Estimates, from a fitted model

# ML-estimated average volume per atom [Å³/atom]; ML-estimated bulk modulus [GPa]; ML-estimated thermal conductivity λ [W/(cm K)]
Rb$_{2}$Ba$_{0.03}$Pb$_{0.97}$Cl$_{6}$ = 29.8 12.3 0.0068
Cs$_{3}$Ca$_{2}$As$_{5}$O$_{16}$ = 17.34 42.1 0.0156
GdAl3Co2 = 15.96 109 0.157
Cd$_{0.96}$Mn$_{0.04}$S = 24.7 61 0.076
InAlTe = 28.3 33.6 0.189
CaLu$_{2}$Ta$_{2}$O$_{9}$ = 12.46 147 0.0135
Co$_{3}$O$_{22}$H$_{8}$ = 10.78 17.9 0.0294
ScF$_{2}$ = 12.57 87 0.079